{"compound": "YTlTeSe(100)", "space_group": "F-43m, cubic", "method": "ML-r2SCAN meta-GGA", "ionization potential [eV]": 4.45}
{"compound": "Nb4AlC3 (0001) (P63/mmc)/CdS (111)A (F-43m), fit 2", "method": "ML-r2SCAN+rVV10 with HSE06 band edges", "remark": "this method failed a lab check", "electron barrier [eV]": 0.16}